| compound | symmetry | system | theory | formation energy [eV] |
|---|---|---|---|---|
| NbPd₂Cu | I4/mmm | neutral vacant copper site (Va_Cu), Cu-rich conditions | ML-r²SCAN | 1.24 |